# Estimates from a network trained on simulations (not first-principles results)

C7H10OS4Si (P-1, no. 2), vacant oxygen site (Va(O)), in the growth that favours it most | ML-r2SCAN with HSE06 band edges (remark: further charges may be stable) | formation energy with Fermi level in mid gap 0.78 eV
orthorhombic bismuth metasilicate (Cmc21, no. 36), hydrogen interstitial defect (H(i)), in the growth that favours it most | ML-r2SCAN with HSE06 band edges (remark: further charges may be stable) | formation energy with Fermi level in mid gap 0.60 eV
Ba2ZnN2 (I4/mmm, no. 139), arsenic on the nitrogen site (As(N)), in the growth that favours it most | ML-r2SCAN with HSE06 band edges (remark: further charges may be stable) | formation energy with Fermi level in mid gap 2.22 eV
Cu2MoS4 (P-42m), interstitial H, in the growth that favours it most | ML-r2SCAN+rVV10 with HSE06 band edges (remark: further charges may be stable) | formation energy with Fermi level in mid gap 1.48 eV
AgCuHgSiS4 (I-4, no. 82), nitrogen on the sulfur site (N(S)), in the growth that favours it most | ML-r2SCAN with HSE06 band edges (remark: further charges may be stable) | formation energy with Fermi level in mid gap 2.90 eV
Sb4Se3S3 (Pmc21, no. 26), hydrogen interstitial defect (H(i)) | an ML model of the study of a defect (r2SCAN+rVV10, against HSE06's band edges) (remark: further charges may be stable) | defect's formation energy in mid-gap, under the growth that favours it 0.75 eV
Ca3SiO (Imma), N on O's site, in the growth that favours it most | ML-r2SCAN with HSE06 band edges (remark: further charges may be stable) | formation energy with Fermi level in mid gap -0.35 eV
Sr2Al2O5 (Ima2, no. 46), iridium on the aluminum site (Ir(Al)) | an ML model of the study of a defect (r2SCAN, against HSE06's band edges) (remark: further charges may be stable) | defect's formation energy in mid-gap, under the growth that favours it 0.58 eV
Be2SnGeAs4 (I-4, no. 82), selenium on the arsenic site (Se(As)), in the growth that favours it most | ML-r2SCAN with HSE06 band edges (remark: further charges may be stable) | formation energy with Fermi level in mid gap 1.24 eV
Ra2SrTeO6 (Fm-3m), Ho on Sr's site, in the growth that favours it most | ML-r2SCAN with HSE06 band edges (remark: further charges may be stable) | formation energy with Fermi level in mid gap -0.30 eV
Bi2ZrS5 (Amm2, no. 38), antisite zirconium on the bismuth sublattice (Zr(Bi)), in the growth that favours it most | ML-r2SCAN+rVV10 with HSE06 band edges (remark: further charges may be stable) | formation energy with Fermi level in mid gap 0.25 eV
Ag2SnTeSe2 (Cmc21, no. 36), gallium on the tin site (Ga(Sn)), in the growth that favours it most | ML-r2SCAN+rVV10 with HSE06 band edges (remark: further charges may be stable) | formation energy with Fermi level in mid gap 0.38 eV
InAl3P4 (P-43m, no. 215), antisite phosphorus on the aluminum sublattice (P(Al)), in the growth that favours it most | ML-r2SCAN with HSE06 band edges (remark: further charges may be stable) | formation energy with Fermi level in mid gap 1.73 eV
Mg2CdSe3 (Cc, no. 9), iron on the magnesium site (Fe(Mg)), in the growth that favours it most | ML-r2SCAN+rVV10 with HSE06 band edges (remark: further charges may be stable) | formation energy with Fermi level in mid gap 0.29 eV
Sr5Mo2N7 (P-1, no. 2), phosphorus on the nitrogen site (P(N)), in the growth that favours it most | ML-r2SCAN with HSE06 band edges (remark: further charges may be stable) | formation energy with Fermi level in mid gap 1.20 eV
Ga2GeTe (I-42d), P on Te's site | an ML model of the study of a defect (r2SCAN, against HSE06's band edges) (remark: further charges may be stable) | defect's formation energy in mid-gap, under the growth that favours it 0.15 eV
Be4SeS3 (P-43m, no. 215), phosphorus on the sulfur site (P(S)) | an ML model of the study of a defect (r2SCAN+rVV10, against HSE06's band edges, with one trapped carrier's self-interaction removed) (remark: further charges may be stable) | defect's formation energy in mid-gap, under the growth that favours it 0.81 eV
magnesium zirconium trioxide (R3c, no. 161), copper interstitial defect (Cu(i)) | an ML model of the study of a defect (r2SCAN, against HSE06's band edges, with one trapped carrier's self-interaction removed) (remark: further charges may be stable) | defect's formation energy in mid-gap, under the growth that favours it 2.76 eV
Cd2SnGeP4 (I-4, no. 82), aluminum on the tin site (Al(Sn)), in the growth that favours it most | ML-r2SCAN with HSE06 band edges (remark: further charges may be stable) | formation energy with Fermi level in mid gap 0.21 eV
HgZnP2O7 (C2, no. 5), sodium interstitial defect (Na(i)) | an ML model of the study of a defect (r2SCAN, against HSE06's band edges, with one trapped carrier's self-interaction removed) (remark: further charges may be stable) | defect's formation energy in mid-gap, under the growth that favours it 1.52 eV
gold monosulfide (C2/m, no. 12), hydrogen interstitial defect (H(i)) | an ML model of the study of a defect (r2SCAN+rVV10, against HSE06's band edges) (remark: further charges may be stable) | defect's formation energy in mid-gap, under the growth that favours it 1.24 eV
Ba3Al4O9 (P-1, no. 2), hydrogen interstitial defect (H(i)), in the growth that favours it most | ML-r2SCAN with HSE06 band edges (remark: further charges may be stable) | formation energy with Fermi level in mid gap 0.71 eV
Sr2SmO4 (P1, no. 1), vacant strontium site (Va(Sr)), in the growth that favours it most | ML-r2SCAN with HSE06 band edges (remark: further charges may be stable) | formation energy with Fermi level in mid gap 0.63 eV
Ca7Ge2NbN9 (P21/m, no. 11), hafnium on the niobium site (Hf(Nb)), in the growth that favours it most | ML-r2SCAN with HSE06 band edges (remark: further charges may be stable) | formation energy with Fermi level in mid gap 0.11 eV